Crystal, Space group, Case, Theory, Remark, Result
InSe, "P6₃/mmc, no. 194", "In vacancy, growth conditions most conducive to defect formation", ML-r2SCAN+rVV10 with HSE06 band edges, further charges may be stable, ΔHf (EF = E_VBM + Eg/2) 2.0 eV
La₃Al₃H₃N₇, "P3̄m1, no. 164", "H-on-La antisite defect, growth conditions most conducive to defect formation", ML-r2SCAN with HSE06 band edges, further charges may be stable, ΔHf (EF = E_VBM + Eg/2) 3.0 eV
defect chalcopyrite ZnAl₂Te₄, -, "Al vacancy, growth conditions most conducive to defect formation", ML-r2SCAN+rVV10 with HSE06 band edges, further charges may be stable, ΔHf (EF = E_VBM + Eg/2) 1.5 eV
HgS, "F4̄3m, no. 216", "Ag-on-Hg substitution, growth conditions most conducive to defect formation", ML-r2SCAN with HSE06 band edges, further charges may be stable, ΔHf (EF = E_VBM + Eg/2) 0.6 eV
SrSe, Fm-3m, "interstitial Se, in the growth that favours it most", ML-r2SCAN+rVV10 with HSE06 band edges, further charges may be stable, ΔHf (EF = E_VBM + Eg/2) 1.9 eV
Ga₂Te₂Se, "Cmce, no. 64", "Se vacancy, growth conditions most conducive to defect formation", ML-r2SCAN+rVV10 with HSE06 band edges, further charges may be stable, ΔHf (EF = E_VBM + Eg/2) 1.6 eV
InTaO4, Pbcn, Ta vacancy, "an ML model of the study of a defect (r2SCAN, against HSE06's band edges)", further charges may be stable, "defect formation energy E_f (EF at midgap, most favorable chemical potentials) 7.2 eV"
LiCu₂NbS₄, "P3₁, no. 144", Zr-on-Nb substitution, "an ML model of the study of a defect (r2SCAN, against HSE06's band edges)", further charges may be stable, "defect formation energy E_f (EF at midgap, most favorable chemical potentials) 1.1 eV"
RuIn₃, "P4₂/mnm, no. 136", "interstitial H atom, growth conditions most conducive to defect formation", ML-r2SCAN with HSE06 band edges, further charges may be stable, ΔHf (EF = E_VBM + Eg/2) 0.8 eV
HgBe₃S₄, "Pmc2₁, no. 26", P-on-S substitution, "an ML model of the study of a defect (r2SCAN, against HSE06's band edges, with one trapped carrier's self-interaction removed)", further charges may be stable, "defect formation energy E_f (EF at midgap, most favorable chemical potentials) 1.1 eV"
Al2SiO5, Pnnm, "Ni on Al's site, in the growth that favours it most", ML-r2SCAN with HSE06 band edges, further charges may be stable, ΔHf (EF = E_VBM + Eg/2) 0.4 eV
Rb₂CdGeS₂Se₂, "C2, no. 5", "Al-on-Se substitution, growth conditions most conducive to defect formation", ML-r2SCAN+rVV10 with HSE06 band edges, further charges may be stable, ΔHf (EF = E_VBM + Eg/2) 3.3 eV
Sb₂(SeO₄)₃, "P2₁/c, no. 14", "O vacancy, growth conditions most conducive to defect formation", ML-r2SCAN with HSE06 band edges, further charges may be stable, ΔHf (EF = E_VBM + Eg/2) 0.6 eV
Na₂O₂, "P6₃/mmc, no. 194", "Mg-on-Na substitution, growth conditions most conducive to defect formation", ML-r2SCAN with HSE06 band edges, further charges may be stable, ΔHf (EF = E_VBM + Eg/2) 1.0 eV
NaZnPO₄, "P2₁/c, no. 14", "interstitial Na, growth conditions most conducive to defect formation", ML-r2SCAN with HSE06 band edges, further charges may be stable, ΔHf (EF = E_VBM + Eg/2) -0.3 eV
MgSc4TeO6, Pbca, "interstitial O, in the growth that favours it most", ML-r2SCAN with HSE06 band edges, further charges may be stable, ΔHf (EF = E_VBM + Eg/2) 1.5 eV
La₂AlAsO₇, "P2₁/c, no. 14", "La-on-Al antisite defect, growth conditions most conducive to defect formation", ML-r2SCAN with HSE06 band edges, further charges may be stable, ΔHf (EF = E_VBM + Eg/2) 2.4 eV
Sc2S3, Fddd, "Mg on Sc's site, in the growth that favours it most", ML-r2SCAN with HSE06 band edges, further charges may be stable, ΔHf (EF = E_VBM + Eg/2) 0.5 eV
Zn3GaN3, Pca21, "N on Zn's site, in the growth that favours it most", ML-r2SCAN+rVV10 with HSE06 band edges, further charges may be stable, ΔHf (EF = E_VBM + Eg/2) 4.4 eV
NaBeP, "P4/nmm, no. 129", "interstitial Be, growth conditions most conducive to defect formation", ML-r2SCAN with HSE06 band edges, further charges may be stable, ΔHf (EF = E_VBM + Eg/2) 3.0 eV
CsTmS₂, "R3̄m, no. 166", "Sr-on-Cs substitution, growth conditions most conducive to defect formation", ML-r2SCAN+rVV10 with HSE06 band edges, further charges may be stable, ΔHf (EF = E_VBM + Eg/2) -0.1 eV
ordered AgAlSe₁.₅S₀.₅, "Pnn2, no. 34", "N-on-S substitution, growth conditions most conducive to defect formation", ML-r2SCAN with HSE06 band edges, further charges may be stable, ΔHf (EF = E_VBM + Eg/2) 1.9 eV
Mg2TeSe, R3m, Co on Mg's site, "an ML model of the study of a defect (r2SCAN+rVV10, against HSE06's band edges, with one trapped carrier's self-interaction removed)", further charges may be stable, "defect formation energy E_f (EF at midgap, most favorable chemical potentials) 0.6 eV"
uzonite (As₄S₅), -, interstitial Li atom, "an ML model of the study of a defect (r2SCAN+rVV10, against HSE06's band edges)", further charges may be stable, "defect formation energy E_f (EF at midgap, most favorable chemical potentials) 0.7 eV"